Estimates for ideal, clean interfaces

1. Fm-3m Au(110) on Cmcm CaPtO3(110): estimated r²SCAN+rVV10 (remark: this method failed a lab check: work of separation) work of separation W_sep 1.89 J/m²
2. Pm-3m ErMg(100) on R-3 MnTiO3(01-12): estimated r²SCAN+rVV10 (remark: this method failed a lab check: work of separation) work of separation W_sep 3.09 J/m²
3. P6/mmm BaAg5(10-10) on I-42d CdSnAs2(110): estimated r²SCAN+rVV10 (remark: this method failed a lab check: work of separation) work of separation W_sep 1.59 J/m²
4. orthorhombic P2O5 (100) with a hexagonal Ti3Se4 (10-10) overlayer: estimated r²SCAN+rVV10 (remark: this method failed a lab check: work of separation) work of separation W_sep 0.77 J/m²
5. ilmenite-type CaSnO3 (01-12) with a hcp Tl (10-10) overlayer: estimated r²SCAN+rVV10 (remark: this method failed a lab check: work of separation) work of separation W_sep 0.63 J/m²
6. P213 CoSi(110) on I4/mcm Ta5Ge3(110): estimated r²SCAN+rVV10 work of separation W_sep 3.84 J/m²
7. Fm-3m VN(100) on Ibam SiS2(010): estimated r²SCAN+rVV10 (remark: this method failed a lab check: work of separation) work of separation W_sep 0.35 J/m²
8. perovskite YScO3 (100) with an anti-ThCr2Si2-type Gd2BiO2 (001) overlayer: estimated r²SCAN+rVV10 (remark: this method failed a lab check: work of separation) work of separation W_sep 1.89 J/m²
9. cubic PbS (100) with a hexagonal SrCuAs (0001) overlayer: estimated r²SCAN+rVV10 work of separation W_sep 0.7 J/m²
10. orthorhombic Ba2ZnSb2 (010) with a hcp Os (0001) overlayer: estimated r²SCAN+rVV10 (remark: this method failed a lab check: work of separation) work of separation W_sep 1.83 J/m²
11. R-3m RbDyO2(10-14) on I-42d CuGaSe2(101): estimated r²SCAN+rVV10 work of separation W_sep 0.63 J/m²
12. tetragonal Si3Ge (112) [diamond structure (110)] with a fcc Au (111) overlayer: estimated r²SCAN+rVV10 (remark: this method failed a lab check: work of separation) work of separation W_sep 2.34 J/m²
13. hexagonal BeO (10-10) with an orthorhombic InS (010) overlayer: estimated r²SCAN+rVV10 work of separation W_sep 0.9 J/m²
14. tetragonal Ba2ZnN2 (001) with a tetragonal Ni3P (110) overlayer: estimated r²SCAN+rVV10 (remark: this method failed a lab check: work of separation) work of separation W_sep 1.17 J/m²
15. I-43m Pd16S7(110) on Fm-3m InTe(110): estimated r²SCAN+rVV10 work of separation W_sep 1.88 J/m²
16. hexagonal Nb2AlC (0001) with a hexagonal Sr (0001) overlayer: estimated r²SCAN+rVV10 work of separation W_sep 2.08 J/m²
17. rhombohedral BiFeO3 (11-20) with an orthorhombic LaGaO3 (001) overlayer: estimated r²SCAN+rVV10 work of separation W_sep 2.89 J/m²
18. tetragonal TiAlN2 (001) [rock salt (100)] with a NaCl-type NdTe (100) overlayer: estimated r²SCAN+rVV10 work of separation W_sep 1.09 J/m²
19. I4/mmm Mn2Au(001) on Fm-3m CaO(100): estimated r²SCAN+rVV10 (remark: this method failed a lab check: work of separation) work of separation W_sep 2.02 J/m²
20. F-43m InAs(110) on P-3m1 MgAl2C2(0001): estimated r²SCAN+rVV10 work of separation W_sep 0.76 J/m²
21. cubic GaAs (111)B with a hexagonal LaBr3 (10-10) overlayer: estimated r²SCAN+rVV10 work of separation W_sep 0.24 J/m²
22. cubic SrHg (100) with a hexagonal AuSn (10-10) overlayer: estimated r²SCAN+rVV10 work of separation W_sep 1.8 J/m²
23. Im-3m W(111) on Cmce CoGe2(111): estimated r²SCAN+rVV10 work of separation W_sep 3.93 J/m²
24. cubic CsPbCl3 (100) with a cubic MgAl2O4 (100) overlayer: estimated r²SCAN+rVV10 work of separation W_sep 0.85 J/m²